Rough figures, taken from calculations and perturbed at random.

Turning to the GaAs-on-Ge(110) heterojunction, the approximate r2SCAN valence-band edge of GaAs above that of Ge amounts to about -0.49 eV.
For reference, the approximate r2SCAN (VASP, relaxed, k points: 3) bulk-to-site segregation energy for S for Si in plane 1 (site 3, with 2 Ti, 2 Ge and 1 Si as neighbours) at a contact of amorphous Ti0.50(Si,Ge)0.50 on Si0.5Ge0.5, wide sample 3 is about -2.67 eV.
For reference, the approximate r2SCAN+rVV10 W_ad (unrelaxed) for 1L-PbI2 in contact with Sn(101) is 0.44 J/m2.
As for Bi on Si's site next to a vacancy of Si in diamond cubic Si (Fd-3m), the (+/0) thermodynamic transition level above the valence band edge with approximate HSE06 comes out at about 0.1 eV.
System: the Mn-Mg pair (Mn_Ga–Mg_Ga) in hexagonal gallium mononitride; functional: approximate HSE06; (0/-) thermodynamic transition level below the conduction band edge: 1.87 eV.
What does approximate HSE06 give for the (0/3-) thermodynamic transition level above the valence band edge of the In-C pair (In_Hf–C_O) in monoclinic hafnium(IV) oxide? 3.9 eV.
The entry for Ir Σ9(221) GB + V_Ir (loose site) records the approximate r2SCAN (Ansatz, on a learned potential's structure, mesh ang: 24) segregation energy per defect as about -1.7 eV.
With exchange and correlation described by approximate r2SCAN with HSE06 band edges, the electron Schottky barrier for the Hf5Sn3/6H-SiC(000-1) interface (remark: this method failed its lab check) is about 0.9 eV.
When diffusion of interstitial Mg in orthorhombic yttrium(III) fluoride (q=+2) is treated with approximate r2SCAN, the migration energy along [0 1 0] is 1.8 eV.
Method: approximate r2SCAN; property: valence-band edge of Si0.75Ge0.25 above that of Si; structure: the Si0.75Ge0.25-on-Si(001) heterojunction (remark: the alloy is an ordered stand-in); value: 0.22 eV.
The approximate r2SCAN result for the solute segregation energy ΔE_seg referenced to a bulk-like site in Si of C in place of Ge or Si at the interface of Ge on Si(001) (0.84×10¹⁴ per cm²) is about -0.15 eV.
This section concerns I4/mcm Ta2Si(101) on P21/c TaON(111) (remark: this method failed a lab check: a barrier's change between two metals on one substrate), whose hole Schottky barrier in approximate r2SCAN+rVV10 with HSE06 band edges is 2.29 eV.
